Output of a DFT surrogate for possibly hypothetical materials (not simulated directly)

We ran ML-r2SCAN meta-GGA on Ca2Mg3H10 (space group C2/m) and found that its static dielectric constant is 12.3.

We ran ML-r²SCAN+rVV10 on hexagonal Sc2O2S(0001) with a rhombohedral Y6WO12(10-11) overlayer (remark: this method failed a lab check) and found that its work of separation is 1.42 J/m².

When the interface of Pb0.5Ca0.5HfO3 with KNb0.25Ta0.75O3, pseudomorphic on Ca0.5Pb0.5HfO3(001) is calculated with an ML model of a dielectric-dependent hybrid with spin–orbit coupling (remark: this method failed a lab check), the electron barrier from the first layer into the second is -1.97 eV.

When a film of Mo2C on ZnTe(110) is calculated with ML-r²SCAN with HSE06 band edges (remark: this method failed a lab check), the electron barrier is 0.98 eV.

We ran an ML model of a dielectric-dependent hybrid with spin–orbit coupling on the interface of La0.5Bi0.5Ga0.25Sc0.75O3 with Pb0.5Ca0.5HfO3, pseudomorphic on K0.5Ag0.5NbO3(001) (remark: this method failed a lab check) and found that its electron barrier from the first layer into the second is 0.76 eV.

We ran ML-r2SCAN meta-GGA on ThHfN2Se (space group P21/m, monoclinic) and found that its electronic permittivity is 7.29.

When the (001) surface of CuNa3P2S2 (space group P-4m2) is calculated with ML-r²SCAN+rVV10, the ionization potential is 3.24 eV.

We ran ML-DD-r²SCANH with spin-orbit coupling on Ag4HgSi2S7 (space group Cc, monoclinic) and found that its estimated band gap is 2.27 eV.

When Pt3Sn(111) on YF3(010) (β-YF3 structure) is calculated with ML-r²SCAN+rVV10 with HSE06 band edges, the electron barrier is 4.38 eV.

When the ordered Cd0.375Mg0.625F2 (001) surface (space group C2, monoclinic) is calculated with ML-r2SCAN meta-GGA, the ionization potential is 8.86 eV.

We ran ML-HSE06 hybrid DFT on amorphous silicon magnesium strontium oxynitride (Mg/(Si+Mg+Sr) = 0.37, Sr/(Si+Mg+Sr) = 0.24, N/(N+O) = 0.1) (remark: a learned potential made the glass) and found that its estimated gap with tail states is 4.33 eV.

We ran ML-HSE06 hybrid DFT on Ra3(AsO4)2 (space group C2/m, monoclinic) and found that its static dielectric constant is 13.5.